{"compound": "calcium hydride (CaH)", "space_group": "P-3m1", "method": "ML-r2SCAN+rVV10", "hydrostatic bulk modulus [GPa]": 29}
{"compound": "Ca9La2TiZn6 intermetallic", "space_group": "P1", "method": "ML-DFT-r2SCAN", "hydrostatic bulk modulus [GPa]": 30}
{"compound": "yttrium cobalt vanadium germanide (YCo4V2Ge4)", "space_group": "I-42m", "method": "ML-DFT-r2SCAN", "hydrostatic bulk modulus [GPa]": 153}
{"compound": "Y2Ir2Ru", "space_group": "Immm", "method": "ML-DFT-r2SCAN", "hydrostatic bulk modulus [GPa]": 150}
{"compound": "Hf3Ni intermetallic", "space_group": "Pm-3n", "method": "ML-DFT-r2SCAN", "hydrostatic bulk modulus [GPa]": 124}
{"compound": "Co9Mg3(PO4)8", "space_group": "P-1", "method": "ML-r2SCAN+U", "hydrostatic bulk modulus [GPa]": 114}
{"compound": "Nb7Ti5 intermetallic", "space_group": "Cmmm", "method": "ML-DFT-r2SCAN", "hydrostatic bulk modulus [GPa]": 140}
{"compound": "SrAuIn2Si", "space_group": "I4mm", "method": "ML-DFT-r2SCAN", "hydrostatic bulk modulus [GPa]": 63}
{"compound": "strontium phosphide (Sr3P14)", "space_group": "P21/c", "method": "ML-DFT-r2SCAN", "hydrostatic bulk modulus [GPa]": 27}
{"compound": "HfTi2In4 intermetallic", "space_group": "I4/mmm", "method": "ML-DFT-r2SCAN", "hydrostatic bulk modulus [GPa]": 95}
{"compound": "CaMgZn2Au2 intermetallic", "space_group": "P-62m", "method": "ML-DFT-r2SCAN", "hydrostatic bulk modulus [GPa]": 67}
{"compound": "C3H5BrSe2O", "space_group": "P21/c", "method": "ML-r2SCAN+rVV10", "hydrostatic bulk modulus [GPa]": 13}
{"compound": "Sc2RuPd", "space_group": "P-62m", "method": "ML-DFT-r2SCAN", "hydrostatic bulk modulus [GPa]": 133}
{"compound": "SnSi3Te4", "space_group": "Pmn21", "method": "ML-r2SCAN+rVV10", "hydrostatic bulk modulus [GPa]": 27}
{"compound": "CrMoAsWO8", "space_group": "Cmcm", "method": "ML-r2SCAN+U", "hydrostatic bulk modulus [GPa]": 222}
{"compound": "Nb2Tl3Pt3W3 intermetallic", "space_group": "P2/m", "method": "ML-DFT-r2SCAN", "hydrostatic bulk modulus [GPa]": 92}